Task: estimate the ML-r2SCAN meta-GGA result for Rb3CaMg2F9 in C2/m, #12.
Answer: mean electron mass 0.5 electron masses

Task: estimate the ML-r2SCAN meta-GGA result for BaPd(PO4)2 in C2/m, #12.
Answer: hole mass 3.1 m_e